ML estimates for possibly hypothetical materials (not simulated directly)

Nd4Al3GaSe12 (Cc) | ML-r²SCAN+rVV10 | bulk modulus: 51.4 GPa
Hg2As3Br (C2/c, no. 15) | ML-r²SCAN+rVV10 | electron effective mass: 0.28 electron masses
Ta6Mn12Zn9Cu3N8 (P3m1, no. 156) | ML-r2SCAN | predicted band gap: 0.00 eV
a-(Ta2O5)0.429(PbO)0.371(SiO2)0.2 | ML-r2SCAN (remark: a learned potential made the glass) | static dielectric constant: 17.0
Ti3AlNi3Rh6 (Pm, no. 6), neutral Al vacancy, Al-rich | ML-r2SCAN | formation energy: 3.71 eV
CuPtO2 (C2/m) | ML-r2SCAN | electronic permittivity by r2SCAN: 9.2
Ag2Au2Zn3 (C2/m, no. 12), (100) slab | ML-RPBE | adsorption energy of H by RPBE: 0.37 eV
BaZn(SnO3)2 (R-3, no. 148) | ML-r²SCANh | predicted band gap: 3.90 eV
SrBi2Ta2O9(100) with a ScRh3(100) overlayer | ML-r²SCAN+rVV10 with HSE06 band edges (remark: this method failed a lab check) | electron barrier: 0.78 eV
CrNi3 (Pm-3m, no. 221), (111) slab | ML-r2SCAN | surface energy: 2.23 J/m²
Fm-3m PbS(110) on R-3m MgAl2Se4(0001) | ML-r²SCAN+rVV10 with HSE06 band edges | valence offset (film less substrate): 0.86 eV
amorphous Ga55In45 oxide | ML-r²SCAN+rVV10 (remark: a learned potential made the glass) | formation energy: -1.91 eV/atom
HgCd2BeTe4 (P-4m2), (001) surface | ML-RPBE | adsorption energy of O by RPBE: 1.53 eV
Zr2Pd on CdSe(000-1) | ML-r2SCAN | interface energy: -0.53 J/m²
LiWOBr4 (C2/m, no. 12) | ML-r²SCAN+U+rVV10 | electron effective mass: 1.61 electron masses
CsLaO2 (R-3m, no. 166) | ML-r2SCAN | formation energy: -2.78 eV per atom